# Values estimated by a neural network for possibly hypothetical materials (not first-principles results)

According to ML-r2SCAN+U, Ca2TaMoO6 in P21/m has an electron effective mass m* of 1.4 m0. At the ML-r2SCAN with HSE06's shift level, amorphous Hf52Ca25La23 oxynitride with 9% N (remark: a learned potential made the glass; this method failed a lab check) shows an estimated Tauc gap of 4.3 eV. At the ML-DFT-r2SCAN level, RbP4N7 in Pnma (remark: without LO-TO splitting) shows a highest Γ-point phonon frequency of 1368 cm-1. At the ML model of a dielectric-dependent hybrid+SOC level, the PbTiO3/NaNb0.75Ta0.25O3 heterojunction, pseudomorphic on PrScO3(001) (remark: this method failed a lab check) shows a conduction band lineup (NaTa0.25Nb0.75O3 measured from PbTiO3) of -0.1 eV. According to ML-HSE06 with spin-orbit coupling where it matters, over all directions, SnGeAs4S12 in P-1 has an electron effective mass m* of 0.6 m0. According to ML-DFT-r2SCAN, HfZr2Be6 in P6/mmm has a plasma frequency ω_p of 4.7 eV. At the ML-DFT-r2SCAN level, Ca8Ir5Pt in I4/m shows a plasma frequency ω_p of 2.4 eV. At the ML-DFT-r2SCAN level, Mg3Al2O6 in I4/mmm (at 300 K) shows a monoisotopic lattice thermal conductivity of 12 W/m·K. At the ML-RPBE level, Ta2AlC(10-17) surface in R-3m shows an E_ads(N) from RPBE of -1.9 eV. According to ML-DD-RSH-CAM with spin-orbit coupling, Tl2HgCdInV3O14 in Cm has an estimated energy gap of 3.7 eV. At the ML-DFT-r2SCAN level, La2Cu2Au3 in Cmcm shows a bulk modulus B of 89 GPa. According to ML-DFT-r2SCAN, Co5Cu(101) surface in P4/mmm has a surface energy per unit area of 2.4 J/m². At the ML-DFT-r2SCAN level, YCu5Al7 in Imm2 shows a plasma frequency ω_p of 4.6 eV. At the ML-r2SCAN+rVV10 level, Sc2Ge2O7 in P43212 shows an E_f of -2.8 eV/atom. According to ML-DFT-r2SCAN, NiAgBe2 in Fm-3m has a bulk modulus B of 157 GPa. At the ML-HSE06+SOC level, the Cd0.5Zn0.5Se/GaSb heterojunction, pseudomorphic on InP(110) (remark: this method failed a lab check) shows a valence band lineup (Zn0.5Cd0.5Se measured from GaSb) of -1.8 eV.